Surrogate-model predictions

ML-predicted r²SCAN+rVV10 gives the monoclinic CuAl(001)/C15 ZrW2(100) interface a work of separation of 4.12 J/m2.
ML-predicted r²SCAN+rVV10 predicts that the C15 ZrW2(111)/monoclinic MgV2O6(001) interface (remark: this method failed a lab check: work of separation) has a work of separation of 3.46 J/m2.
ML-predicted r²SCAN+rVV10 predicts that the cubic Co2MnGa(100)/cubic MnSe(100) interface (remark: this method failed a lab check: work of separation) has a work of separation of 2.02 J/m2.
ML-predicted r²SCAN+rVV10 predicts that P63/mmc AuSn(0001) on P63/mmc Ti3Al(0001) has a work of separation of 3.14 J/m2.
ML-predicted r²SCAN+rVV10 gives the hexagonal Zr(0001)/trigonal TiTe2(0001) interface a work of separation of 2 J/m2.
ML-predicted r²SCAN+rVV10 gives the fcc Pd(110)/cubic MgPd(111) interface a work of separation of 3.8 J/m2.
ML-predicted r²SCAN+rVV10 gives Pm-3m MgPd(100) on P4/nmm Bi2OS2(001) (remark: this method failed a lab check: work of separation) a work of separation of 1.18 J/m2.
ML-predicted r²SCAN+rVV10 gives the half-Heusler YNiSb(100)/orthorhombic KO(110) interface a work of separation of 0.93 J/m2.